Values estimated by a neural network

Task: estimate the ML model of the study of a defect (r2SCAN, against HSE06's band edges) result for the point defect $\mathrm{H_{i}}$ in monoclinic As1 Be2 P3 Sn2 (C2) (remark: further charges may be stable).
Answer: ΔE$_{f}$ of the defect at midgap under optimal growth conditions for its formation 1.79 eV

Task: estimate the ML model of a dielectric-dependent hybrid + SOC result for the Sr$_{0.5}$Pb$_{0.5}$TiO$_{3}$/KTa$_{0.5}$Nb$_{0.5}$O$_{3}$ interface, strained to KTaO$_{3}$ (001) (remark: this method failed a lab check).
Answer: VBM of the first layer relative to the second layer 0.96 eV

Q: What does ML-HSE06 hybrid DFT give for NH4MoO(SbO4)·H2O (P21)?
A: The high-frequency dielectric constant is 3.25.

Q: What does ML-r2SCAN and r2SCAN+rVV10 give for tetragonal Cd1 Sb4 Si2 Zn1 (I$\bar{4}$)?
A: The ε(0) is 15.6.

Q: What does ML-r2SCAN meta-GGA give for the (110) tetragonal Gd1 O4 V1 surface (I4$_{1}$)?
A: The VBM depth below vacuum is 7.54 eV.

Task: estimate the ML-r2SCAN meta-GGA result for Ga in Pt at 400 K.
Answer: Gibbs energy of GB segregation -0.13 eV

Q: What does ML-r2SCAN meta-GGA give for orthorhombic Ag1 Ca3 Pt2 (Cmmm)?
A: The heat of formation is -0.73 eV/atom.

Q: What does ML-HSE06 hybrid DFT give for Ra4RhO6 (I4/mmm)?
A: The predicted band gap is 0.64 eV.

Task: estimate the ML-r2SCAN meta-GGA result for cubic O6 Pb1 Ra2 Zr1 (Fm$\bar{3}$m).
Answer: effective mass of electrons 0.40 m_0

Q: What does ML-r2SCAN+rVV10 give for trigonal Ag1 Lu1 Se1 Te1 (P31c) (at 300 K)?
A: The lattice thermal conductivity κ$_{l}$ in the absence of isotopic disorder is 0.80 W m⁻¹ K⁻¹.

Q: What does ML-r2SCAN meta-GGA give for orthorhombic Ca2 Rh1 Zn1 (Imm2)?
A: The intraband plasma frequency is 4.18 eV.

Task: estimate the ML-r2SCAN+rVV10 with HSE06 band edges result for the point defect $\mathrm{Mg_{Ga}}$ in monoclinic Ba2 Ga1 Ge1 P1 (P2$_{1}$/m) (remark: further charges may be stable).
Answer: transition level ε(0/-1) measured from the VBM 0.00 eV

Q: What does ML-r2SCAN+rVV10 give for 1L WSe$_{2}$ in contact with HfN(100)?
A: The ideal work of separation (unrelaxed) is 1.15 J/m^2.

Task: estimate the ML-r2SCAN meta-GGA result for the (11$\bar{2}$0) rhombohedral B1 Na1 S2 surface (R$\bar{3}$c).
Answer: E$_{surf}$ 0.21 J/m^2

Task: estimate the ML-HSE06 hybrid DFT result for amorphous Si98Sc2 oxynitride with 28% N (remark: a learned potential made the glass).
Answer: predicted E$_{g}$ including tail states 4.53 eV

Task: estimate the ML-r2SCAN+rVV10 with HSE06 band edges result for Ir(001) on top of CaTiO$_{3}$(100).
Answer: Schottky barrier to the conduction band 0.52 eV

Q: What does ML-r2SCAN+rVV10 give for the (10$\bar{1}$0) hexagonal Co2 Ni1 Pt1 surface (P$\bar{6}$2m)?
A: The E$_{surf}$ is 2.44 J/m^2.

Q: What does ML-HSE06 hybrid DFT give for orthorhombic Cr1 Mg1 O19 Y12 (Pnma)?
A: The predicted band gap is 2.30 eV.

Q: What does ML-r2SCAN meta-GGA give for the crystalline Zr$_{3}$BeFe$_{4}$/amorphous ZrO$_{2}$ interface, with 7 interfacial O atoms per nm² (remark: a learned potential made the glass; this method failed a lab check)?
A: The effective work function (EWF) is 3.74 eV.

Task: estimate the ML-r2SCAN meta-GGA result for the CuGa$_{2}$–InAlAs$_{2}$(110) interface.
Answer: interfacial energy γ 0.65 J/m^2

Task: estimate the ML-HSE06 hybrid DFT result for tetragonal Br5 I1 Rb2 Ti1 (I4mm).
Answer: predicted band gap 2.07 eV

Q: What does ML-r2SCAN+rVV10 with HSE06 band edges give for I41/a SrMoO4(101) on P63mc ZnO(10-10)?
A: The VBM of the film relative to the substrate is -1.25 eV.

Q: What does ML-r2SCAN meta-GGA give for Ca2NbO3N (Cmc21)?
A: The heat of formation is -2.72 eV/atom.

Task: estimate the ML-DFT (PBEsol) result for the (113) tetragonal Au2 Fe1 Pd9 surface (P4/mmm).
Answer: E$_{surf}$ 1.69 J/m^2